{"compound": "Ba2GeTe4", "space_group": "Ama2, no. 40", "method": "ML-r²SCAN + SOC", "valence-band spin-splitting coefficient α [eV Å]": 0.1477}
{"compound": "C18H12CuIN6Ag2", "space_group": "P-1, no. 2", "method": "ML-r²SCAN + SOC", "valence-band spin-splitting coefficient α [eV Å]": 0.0000}
{"compound": "C12H20Br2HfN2O2", "space_group": "C2/c, no. 15", "method": "ML-r²SCAN + SOC", "valence-band spin-splitting coefficient α [eV Å]": 0.0000}
{"compound": "BaSi11Sn2Te4Au2", "space_group": "I222", "method": "ML-r²SCAN + SOC", "valence-band spin-splitting coefficient α [eV Å]": 0.3179}
{"compound": "K6Na3AlSb4", "space_group": "P63/mmc, no. 194", "method": "ML-r²SCAN + SOC", "valence-band spin-splitting coefficient α [eV Å]": 0.0000}
{"compound": "CuGaGe2P4", "space_group": "I-4", "method": "ML-r²SCAN + SOC", "valence-band spin-splitting coefficient α [eV Å]": 0.0780}
{"compound": "ZnAuF5", "space_group": "P-1, no. 2", "method": "ML-r²SCAN + SOC", "valence-band spin-splitting coefficient α [eV Å]": 0.0000}
{"compound": "Ca5MnSe6", "space_group": "C2/m, no. 12", "method": "ML-r²SCAN + SOC", "valence-band spin-splitting coefficient α [eV Å]": 0.0000}
{"compound": "AgMnO4 (silver(I) permanganate)", "space_group": "P21/c, no. 14", "method": "ML-r²SCAN + SOC", "valence-band spin-splitting coefficient α [eV Å]": 0.0000}
{"compound": "RbK2Tl2Br5", "space_group": "Immm, no. 71", "method": "ML-r²SCAN + SOC", "valence-band spin-splitting coefficient α [eV Å]": 0.0000}
{"compound": "K2AgSb", "space_group": "Cmcm, no. 63", "method": "ML-r²SCAN + SOC", "valence-band spin-splitting coefficient α [eV Å]": 0.0000}
{"compound": "RbBaCuCl4", "space_group": "P21/m", "method": "ML-r²SCAN + SOC", "valence-band spin-splitting coefficient α [eV Å]": 0.0000}
{"compound": "C6H8CuClN2", "space_group": "P21/c, no. 14", "method": "ML-r²SCAN + SOC", "valence-band spin-splitting coefficient α [eV Å]": 0.0000}
{"compound": "LaVO4 (lanthanum orthovanadate)", "space_group": "I41/amd, no. 141", "method": "ML-r²SCAN + SOC", "valence-band spin-splitting coefficient α [eV Å]": 0.0000}
{"compound": "Cs2KAl6TlGa2As10", "space_group": "Ibam", "method": "ML-r²SCAN + SOC", "valence-band spin-splitting coefficient α [eV Å]": 0.0000}
{"compound": "C15H15Hf", "space_group": "P63/m", "method": "ML-r²SCAN + SOC", "valence-band spin-splitting coefficient α [eV Å]": 0.0000}
{"compound": "K4Nb2OSe10", "space_group": "Pca21, no. 29", "method": "ML-r²SCAN + SOC", "valence-band spin-splitting coefficient α [eV Å]": 0.0994}
{"compound": "Li2MgSiTe3S", "space_group": "Cm, no. 8", "method": "ML-r²SCAN + SOC", "valence-band spin-splitting coefficient α [eV Å]": 0.2870}
{"compound": "Cs3La2AcSe6", "space_group": "C2/m, no. 12", "method": "ML-r²SCAN + SOC", "valence-band spin-splitting coefficient α [eV Å]": 0.0000}
{"compound": "Rb2Pb3Se6", "space_group": "P21/c, no. 14", "method": "ML-r²SCAN + SOC", "valence-band spin-splitting coefficient α [eV Å]": 0.0000}
{"compound": "RbNa2Sn2Br7", "space_group": "P2/m, no. 10", "method": "ML-r²SCAN + SOC", "valence-band spin-splitting coefficient α [eV Å]": 0.0000}
{"compound": "C15H20Cl2NRh", "space_group": "P21/m, no. 11", "method": "ML-r²SCAN + SOC", "valence-band spin-splitting coefficient α [eV Å]": 0.0000}
{"compound": "(AsH4)2S5", "space_group": "P21/c, no. 14", "method": "ML-r²SCAN + SOC", "valence-band spin-splitting coefficient α [eV Å]": 0.0000}
{"compound": "Ba2FeAsO", "space_group": "P21/m, no. 11", "method": "ML-r²SCAN + SOC", "valence-band spin-splitting coefficient α [eV Å]": 0.0000}